Predictions of a model fitted to DFT for known or invented materials:

formula  functional  remark  dielectric constant κ (static)
amorphous Ba24Te45Se31  ML-r2SCAN  a learned potential made the glass  24
a-Ge<sub>0.13</sub>As<sub>0.19</sub>Se<sub>0.68</sub>  ML-r2SCAN  a learned potential made the glass  9
a-BMgCaSiOx (B:Mg:Ca:Si = 55:21:15:9)  ML-r2SCAN  a learned potential made the glass  6.6
a-Ta<sub>0.78</sub>Mg<sub>0.14</sub>Si<sub>0.08</sub>O<sub>2.25</sub>  ML-r2SCAN  a learned potential made the glass  16
a-Zr<sub>0.47</sub>Ti<sub>0.45</sub>Bi<sub>0.08</sub>O<sub>1.96</sub>  ML-r2SCAN  a learned potential made the glass  27
amorphous lutetium barium oxynitride (Ba/(Lu+Ba) = 0.13, N/(N+O) = 0.33)  ML-r2SCAN  a learned potential made the glass  17
a-Zn<sub>0.29</sub>As<sub>0.71</sub>  ML-r2SCAN  a learned potential made the glass  16
a-B<sub>0.58</sub>Al<sub>0.19</sub>Mg<sub>0.14</sub>Si<sub>0.09</sub>O<sub>1.48</sub>  ML-r2SCAN  a learned potential made the glass  5.0
a-Ti<sub>0.57</sub>Ta<sub>0.37</sub>Lu<sub>0.06</sub>O<sub>2.16</sub>  ML-r2SCAN  a learned potential made the glass  24
amorphous silicon barium oxynitride (Ba/(Si+Ba) = 0.29, N/(N+O) = 0.06)  ML-r2SCAN  a learned potential made the glass  8
amorphous Ga63Zn34W3 oxide  ML-r2SCAN  a learned potential made the glass  12
a-P<sub>0.49</sub>Ta<sub>0.47</sub>Al<sub>0.04</sub>O<sub>2.46</sub>  ML-r2SCAN  a learned potential made the glass  10
amorphous hafnium zirconium lanthanum oxynitride (Zr/(Hf+Zr+La) = 0.14, La/(Hf+Zr+La) = 0.08, N/(N+O) = 0.41)  ML-r2SCAN  a learned potential made the glass  25
amorphous Zr51Co39Si10 oxide  ML-r2SCAN  a learned potential made the glass  18
a-Ta<sub>0.81</sub>Sc<sub>0.19</sub>O<sub>2.31</sub>  ML-r2SCAN  a learned potential made the glass  19
amorphous aluminum hafnium oxynitride (Hf/(Al+Hf) = 0.26, N/(N+O) = 0.25)  ML-r2SCAN  a learned potential made the glass  12
amorphous Cu92B8 oxide  ML-r2SCAN  a learned potential made the glass  13
a-Nb<sub>0.63</sub>Ti<sub>0.3</sub>Si<sub>0.07</sub>O<sub>2.31</sub>  ML-r2SCAN  a learned potential made the glass  23
amorphous Hf76Sb13La11 oxide  ML-r2SCAN  a learned potential made the glass  19
a-Ga<sub>0.16</sub>Al<sub>0.07</sub>Ge<sub>0.42</sub>As<sub>0.35</sub>  ML-r2SCAN  a learned potential made the glass  19
a-Nb<sub>0.16</sub>Sb<sub>0.1</sub>Te<sub>0.74</sub>  ML-r2SCAN  a learned potential made the glass  32
Sc<sub>0.67</sub>Si<sub>0.33</sub> metallic glass  ML-r2SCAN  a learned potential made the glass  17
amorphous Ni58Sr42 oxide  ML-r2SCAN  a learned potential made the glass  13
a-Sb<sub>0.19</sub>Te<sub>0.66</sub>Se<sub>0.15</sub>  ML-r2SCAN  a learned potential made the glass  39
a-Ge<sub>0.28</sub>Te<sub>0.39</sub>Se<sub>0.33</sub>  ML-r2SCAN  a learned potential made the glass  15
a-Al<sub>0.75</sub>B<sub>0.19</sub>Si<sub>0.06</sub>O<sub>1.53</sub>  ML-r2SCAN  a learned potential made the glass  7.3
a-Ca-Si (40 at.% Si, balance Ca, ρ = 2.725 g/cm³)  ML-r2SCAN  a learned potential made the glass  16
a-Nb<sub>0.61</sub>Ba<sub>0.33</sub>Hf<sub>0.06</sub>O<sub>1.98</sub>  ML-r2SCAN  a learned potential made the glass  17
a-Si<sub>0.06</sub>Te<sub>0.49</sub>S<sub>0.45</sub>  ML-r2SCAN  a learned potential made the glass  21
amorphous silicon aluminum boron oxynitride (Si/(Si+Al+B) = 0.46, B/(Si+Al+B) = 0.07, N/(N+O) = 0.08)  ML-r2SCAN  a learned potential made the glass  6.0
a-Sn<sub>0.07</sub>Ge<sub>0.05</sub>Sb<sub>0.02</sub>Se<sub>0.86</sub>  ML-r2SCAN  a learned potential made the glass  10
amorphous La66Mg21Si13 oxide  ML-r2SCAN  a learned potential made the glass  21